A: the rubidium zinc arsenide RbZnAs has an ML-estimated average volume per atom of 28.7 Å^3.
Reminder to self: ML-estimated shear modulus μ of the calcium praseodymium aluminum sulfide CaPr$_2$Al$_2$S$_7$ [I4/mmm, no. 139] = 32.6 GPa.